Please note that all values here are machine-learned estimates of the indicated method's results, not actual calculations or measurements. Some random noise has been added.

The ML-estimated hybrid DFT (HSE06) result for the total complex binding energy (summed formation energies of the neutral constituents minus that of the neutral cluster) of the dopant-decorated vacancy P2As2V in diamond-cubic Ge (Fd-3m) is about 5.8 eV.
Result for an overlayer of Cd(0001) on Al-terminated Ti2AlN(0001) with chlorine at a dose of 7.5e14 cm^-2 at the buried interface (remark: not checked against measurements), ML-estimated DFT (r2SCAN) level, relaxed separation work: 0.23 J m-2.
[ML-estimated DFT (r2SCAN)] The segregation energy (minimum dopant energy over interface sites minus its energy within the semiconductor) for Er on Si(111) with carbon substituting for Si at the interface (remark: an idealized interface) is -0.2 eV.
ML-estimated r²SCAN+rVV10 predicts the relaxed work of separation (cost per unit area of detaching the film, with the impurity on the more favourable face) for the Ag(001)/Al-terminated Ti2AlC(0001) boundary decorated with 2.1e14 fluorine atoms per square centimetre (remark: this method has passed no lab check, and failed one on pairs that react) to be about 1.66 J m-2.
We consider the Li–Mo complex (Liᵢ–Moᵢ) in rutile (titania), for which the ML-estimated hybrid DFT (HSE06) binding energy (positive if they attract) (between neutral defects) is 0.7 eV.
In ML-estimated DFT (r2SCAN), the relaxed film-substrate work of separation associated with InTaO4(010) coated with Pt(001), with 13.1 boron atoms per square nanometre at the boundary (remark: not checked against measurements) is 1.89 J m-2.
At the ML-estimated hybrid DFT (HSE06) level, the association energy for neutral pair from neutral constituents (positive means attraction) for Cd$_\text{Ge}$–H$_\text{Si}$ in zinc-blende Si$_{0.5}$Ge$_{0.5}$ (F$\bar{4}$3m, no. 216, alloy in an ordered configuration) is about 1.97 eV.
The ML-estimated DFT (r2SCAN) prediction for the dopant segregation energy of zinc on the Si sublattice at the plane of contact between EuSi2 (ThSi2 type) and Si(110) (remark: an idealized interface) is -2.0 eV.
With ML-estimated hybrid DFT (HSE06), the interstitial trapping energy for silicon-I containing one tantalum atom in an interstitial position attached to a single SV defect (remark: all defects neutral) is 2.89 eV.
ML-estimated DFT (r2SCAN) predicts the best-site segregation energy (interface minus semiconductor interior) for the iron interstitial where LaGe (relaxed from COD 7222537) meets Ge(001) (remark: an idealized interface) to be -2.7 eV.
In this work, the binding energy for neutral defects (positive = bound) for Ca on Ti's site next to Re on Sr's site in tetragonal SrTiO3 (I4/mcm) at the ML-estimated hybrid DFT (HSE06) level is 3.6 eV.
The ML-estimated hybrid DFT (HSE06) data give the binding energy of the complex (isolated defects minus complex) for neutral pair from neutral constituents for As on Sb's site next to Zr on Ga's site in zinc-blende GaSb (F-43m) as 0.8 eV.
Entry for the Sc-Se pair (Scᵢ–Se_O) in rutile TiO₂: ML-estimated hybrid DFT (HSE06) Eb (positive means attraction) for neutral pair from neutral constituents = -0.1 eV.
The entry for the Ca$_{Zn}$-C$_{i}$ complex in zincblende zinc monoselenide (F$\bar{4}$3m) records the ML-estimated hybrid DFT (HSE06) complex binding energy (positive if bound) for neutral defects as about 0.6 eV.
The ML-estimated hybrid DFT (HSE06) total binding energy (neutral cluster relative to all its separate neutral parts, positive if bound) for a dopant-vacancy complex of composition P2Se2V in diamond-cubic germanium is about 7.05 eV.
In ML-estimated hybrid DFT (HSE06), the binding energy Eb (neutral pair from neutral constituents, positive means attraction) associated with a defect pair of a tungsten interstitial defect and a substitutional sodium dopant in diamond-cubic Ge (Fd-3m, no. 227) is 2.5 eV.
In this work, the interfacial work of separation (both surfaces relaxed, impurity retained by the one that binds it more strongly) for Al3Sc(111)/C49-structured TiSi2(001) with chlorine at an areal density of 9.1 nm^-2 between film and substrate (remark: this method has passed no lab check, and failed one on pairs that react) at the ML-estimated r²SCAN+rVV10 level is 0.6 J m-2.
The ML-estimated hybrid DFT (HSE06) result for the binding energy of the complex (positive = bound) for neutral pair from neutral constituents of the Cu_Ge–Cl_Ge center in diamond-cubic germanium (Fd3̄m) is 1.32 eV.
